Estimates from a network trained on simulations (not calculations).

Crystal & Symmetry & System & Method & Remark & Result \\
\hline
crystalline NbTi on HfO₂, interfacial oxygen 7 nm⁻² & - & - & ML-r2SCAN meta-GGA & a learned potential made the glass & work of separation W_sep without relaxation 3.11 J m⁻² \\
CsLaZnSe3 & Cmcm & - & ML-r²SCAN+rVV10 & - & hole effective mass mp* 1.17 m₀ \\
monoclinic Ba₂Hg(BO₃)₂ & C2/c & (101̄) slab & ML-r2SCAN meta-GGA & - & ionization potential (IP) 5.02 eV \\
crystalline Mo₃Zn on HfO₂ & - & - & ML-r2SCAN meta-GGA & a learned potential made the glass; this method failed a lab check & effective work function of the metal on the dielectric 4.02 eV \\
Li2SnTeS2 & Imm2 & - & ML-r²SCAN and r²SCAN+rVV10 & - & high-frequency dielectric constant 5.42 \\
Be2Al3InO8 & Fd-3m & - & ML-r²SCAN, quasi-harmonic to first order & - & r²SCAN orientation-averaged coefficient of linear thermal expansion at 300 K 6.0 ppm/°C \\
I41/amd GdVO4(100) on P42/mnm GeO2(100) & - & - & ML-r²SCAN+rVV10 with HSE06 band edges & 4f levels left out & valence band offset (GdVO₄ relative to GeO₂) -0.13 eV \\
LuTaO₄ (111̄)/Ti₃Al (0001) stack & - & - & ML-r²SCAN+rVV10 & this method failed a lab check & work of separation W_sep 2.66 J m⁻² \\
tetragonal AgCuHgGeSe₄ & I4̄ & - & ML-GW (G0W0@HSE06) & - & estimated energy band gap 0.36 eV \\
Ga₂AsP (001) covered by PdSn₃ & - & - & ML-r²SCAN with HSE06 band edges & this method failed a lab check & n-type barrier height 1.17 eV \\
Li5EuZnAs3 & P63mc & - & ML-r2SCAN meta-GGA & - & electronic contribution to the dielectric constant from r2SCAN 9.0 \\
GaAs0.125Sb0.875/GaSb on InP(110) & - & - & ML-HSE06 + SOC & this method failed a lab check & conduction band offset (GaSb relative to GaAs₀.₁₂₅Sb₀.₈₇₅) 0.01 eV \\